Approximate values from a learned model for materials that may not exist (not first-principles results):

Compound; Method; Remark; Result
Ba0.5Sr0.5TiO3/AgTaO3 on La0.5Y0.5ScO3(001); an ML model of a dielectric-dependent hybrid+SOC; this method failed a lab check; E_v(Ba₀.₅Sr₀.₅TiO₃) - E_v(AgTaO₃) -0.21 eV
interface of BaTiO₃ with BiYO₃ on PbHf₀.₂₅Sn₀.₇₅O₃(001); an ML model of a dielectric-dependent hybrid+SOC; this method failed a lab check; E_v(BaTiO₃) - E_v(BiYO₃) -0.71 eV
interface of LaScO₃ with KTaO₃ on SrTiO₃(001); an ML model of a dielectric-dependent hybrid+SOC; this method failed a lab check; E_v(LaScO₃) - E_v(KTaO₃) 0.28 eV
KTa0.5Sb0.5O3/NaSbO3 on CaHfO3(001); an ML model of a dielectric-dependent hybrid+SOC; this method failed a lab check; E_v(KTa₀.₅Sb₀.₅O₃) - E_v(NaSbO₃) 0.12 eV
interface of KTa₀.₂₅Nb₀.₇₅O₃ with Ba₀.₅Sr₀.₅Zr₀.₂₅Hf₀.₇₅O₃ on K₀.₅Na₀.₅NbO₃(001); an ML model of a dielectric-dependent hybrid+SOC; this method failed a lab check; E_v(KTa₀.₂₅Nb₀.₇₅O₃) - E_v(Ba₀.₅Sr₀.₅Zr₀.₂₅Hf₀.₇₅O₃) 0.24 eV
interface of SrZr₀.₂₅Ti₀.₇₅O₃ with CaSnO₃ on K₀.₅Na₀.₅NbO₃(001); an ML model of a dielectric-dependent hybrid+SOC; this method failed a lab check; E_v(SrZr₀.₂₅Ti₀.₇₅O₃) - E_v(CaSnO₃) 0.84 eV
interface of SrSnO₃ with LaScO₃ on KNbO₃(001); an ML model of a dielectric-dependent hybrid+SOC; this method failed a lab check; E_v(SrSnO₃) - E_v(LaScO₃) -0.77 eV
LaScO3/LaGaO3 on NaTaO3(001); an ML model of a dielectric-dependent hybrid+SOC; this method failed a lab check; E_v(LaScO₃) - E_v(LaGaO₃) 0.18 eV
interface of β-Al₀.₇₅Ga₁.₂₅O₃ with β-Al₁.₂₅Ga₀.₇₅O₃ on β-Ga₂O₃(010); an ML model of a dielectric-dependent hybrid+SOC; this method failed a lab check; E_v(β-Al₀.₇₅Ga₁.₂₅O₃) - E_v(β-Al₁.₂₅Ga₀.₇₅O₃) 0.08 eV
interface of BaTiO₃ with KTa₀.₂₅Sb₀.₇₅O₃ on KTaO₃(001); an ML model of a dielectric-dependent hybrid+SOC; this method failed a lab check; E_v(BaTiO₃) - E_v(KTa₀.₂₅Sb₀.₇₅O₃) 0.72 eV
KTa0.5Sb0.5O3/YSc0.5Lu0.5O3 on K0.5Na0.5Nb0.5Sb0.5O3(001); an ML model of a dielectric-dependent hybrid+SOC; this method failed a lab check; E_v(KTa₀.₅Sb₀.₅O₃) - E_v(YSc₀.₅Lu₀.₅O₃) -0.78 eV
interface of La₀.₅Bi₀.₅Al₀.₂₅Sc₀.₇₅O₃ with BaTiO₃ on KTaO₃(001); an ML model of a dielectric-dependent hybrid+SOC; this method failed a lab check; E_v(La₀.₅Bi₀.₅Al₀.₂₅Sc₀.₇₅O₃) - E_v(BaTiO₃) 0.69 eV
SrHfO3/CaSnO3 on Sr0.5Pb0.5Sn0.5Ti0.5O3(001); an ML model of a dielectric-dependent hybrid+SOC; this method failed a lab check; E_v(SrHfO₃) - E_v(CaSnO₃) 0.30 eV
interface of β-AlIn₀.₂₅Ga₀.₇₅O₃ with β-Al₁.₅In₀.₂₅Ga₀.₂₅O₃ on β-Al₀.₂₅Ga₁.₇₅O₃(001); an ML model of a dielectric-dependent hybrid+SOC; this method failed a lab check; E_v(β-AlIn₀.₂₅Ga₀.₇₅O₃) - E_v(β-Al₁.₅In₀.₂₅Ga₀.₂₅O₃) 0.16 eV
PbSnO3/AgTaO3 on Ba0.5Pb0.5Sn0.5Ti0.5O3(001); an ML model of a dielectric-dependent hybrid+SOC; this method failed a lab check; E_v(PbSnO₃) - E_v(AgTaO₃) -0.06 eV
interface of NaTaO₃ with Ba₀.₅Pb₀.₅TiO₃ on PrInO₃(001); an ML model of a dielectric-dependent hybrid+SOC; this method failed a lab check; E_v(NaTaO₃) - E_v(Ba₀.₅Pb₀.₅TiO₃) -0.76 eV
interface of NaTaO₃ with PbSnO₃ on Ba₀.₅Pb₀.₅HfO₃(001); an ML model of a dielectric-dependent hybrid+SOC; this method failed a lab check; E_v(NaTaO₃) - E_v(PbSnO₃) -0.32 eV
interface of Ba₀.₅Pb₀.₅Hf₀.₂₅Ti₀.₇₅O₃ with PbSn₀.₂₅Ti₀.₇₅O₃ on SrHfO₃(001); an ML model of a dielectric-dependent hybrid+SOC; this method failed a lab check; E_v(Ba₀.₅Pb₀.₅Hf₀.₂₅Ti₀.₇₅O₃) - E_v(PbSn₀.₂₅Ti₀.₇₅O₃) -0.27 eV
interface of β-Al₁.₂₅Lu₀.₂₅Sc₀.₅O₃ with β-Al₁.₂₅In₀.₅Ga₀.₂₅O₃ on β-Ga₂O₃(−201); an ML model of a dielectric-dependent hybrid+SOC; this method failed a lab check; E_v(β-Al₁.₂₅Lu₀.₂₅Sc₀.₅O₃) - E_v(β-Al₁.₂₅In₀.₅Ga₀.₂₅O₃) -0.18 eV
interface of β-AlIn₀.₅Ga₀.₅O₃ with β-Al₁.₅In₀.₂₅Ga₀.₂₅O₃ on β-Al₁.₂₅Ga₀.₇₅O₃(010); an ML model of a dielectric-dependent hybrid+SOC; this method failed a lab check; E_v(β-AlIn₀.₅Ga₀.₅O₃) - E_v(β-Al₁.₅In₀.₂₅Ga₀.₂₅O₃) 0.23 eV
interface of SrZrO₃ with KTaO₃ on SrTiO₃(001); an ML model of a dielectric-dependent hybrid+SOC; this method failed a lab check; E_v(SrZrO₃) - E_v(KTaO₃) -0.10 eV
interface of β-Al₀.₇₅In₀.₅Ga₀.₇₅O₃ with β-Al₀.₇₅In₀.₂₅GaO₃ on β-Ga₂O₃(010); an ML model of a dielectric-dependent hybrid+SOC; this method failed a lab check; E_v(β-Al₀.₇₅In₀.₅Ga₀.₇₅O₃) - E_v(β-Al₀.₇₅In₀.₂₅GaO₃) 0.03 eV
interface of BaTi₀.₇₅Ge₀.₂₅O₃ with CaSnO₃ on KTaO₃(001); an ML model of a dielectric-dependent hybrid+SOC; this method failed a lab check; E_v(BaTi₀.₇₅Ge₀.₂₅O₃) - E_v(CaSnO₃) 0.93 eV
interface of CaZr₀.₅Hf₀.₅O₃ with BaTi₀.₂₅Ge₀.₇₅O₃ on Ba₀.₅Pb₀.₅Hf₀.₂₅Ti₀.₇₅O₃(001); an ML model of a dielectric-dependent hybrid+SOC; this method failed a lab check; E_v(CaZr₀.₅Hf₀.₅O₃) - E_v(BaTi₀.₂₅Ge₀.₇₅O₃) -0.56 eV
interface of β-Al₁.₂₅Ga₀.₇₅O₃ with β-Ga₂O₃ on β-Al₁.₅In₀.₅O₃(010); an ML model of a dielectric-dependent hybrid+SOC; this method failed a lab check; E_v(β-Al₁.₂₅Ga₀.₇₅O₃) - E_v(β-Ga₂O₃) -0.07 eV
interface of LaScO₃ with Ba₀.₅Pb₀.₅ZrO₃ on LaScO₃(001); an ML model of a dielectric-dependent hybrid+SOC; this method failed a lab check; E_v(LaScO₃) - E_v(Ba₀.₅Pb₀.₅ZrO₃) -0.56 eV
interface of Ba₀.₅Pb₀.₅Zr₀.₅Ge₀.₅O₃ with KTaO₃ on NdGaO₃(001); an ML model of a dielectric-dependent hybrid+SOC; this method failed a lab check; E_v(Ba₀.₅Pb₀.₅Zr₀.₅Ge₀.₅O₃) - E_v(KTaO₃) 0.95 eV
interface of CaSnO₃ with PbZr₀.₅Hf₀.₅O₃ on SrTiO₃(001); an ML model of a dielectric-dependent hybrid+SOC; this method failed a lab check; E_v(CaSnO₃) - E_v(PbZr₀.₅Hf₀.₅O₃) -1.59 eV
KNbO3/CaZrO3 on LaScO3(001); an ML model of a dielectric-dependent hybrid+SOC; this method failed a lab check; E_v(KNbO₃) - E_v(CaZrO₃) 0.65 eV
interface of La₀.₅Bi₀.₅ScO₃ with LaYO₃ on GdScO₃(001); an ML model of a dielectric-dependent hybrid+SOC; this method failed a lab check; E_v(La₀.₅Bi₀.₅ScO₃) - E_v(LaYO₃) 0.77 eV
interface of β-Al₁.₂₅Ga₀.₇₅O₃ with β-Al₀.₂₅In₀.₂₅Ga₁.₅O₃ on β-Al₀.₅In₀.₂₅Ga₁.₂₅O₃(−201); an ML model of a dielectric-dependent hybrid+SOC; this method failed a lab check; E_v(β-Al₁.₂₅Ga₀.₇₅O₃) - E_v(β-Al₀.₂₅In₀.₂₅Ga₁.₅O₃) -0.36 eV
YInO3/Ba0.5Pb0.5SnO3 on SrSnO3(001); an ML model of a dielectric-dependent hybrid+SOC; this method failed a lab check; E_v(YInO₃) - E_v(Ba₀.₅Pb₀.₅SnO₃) 0.12 eV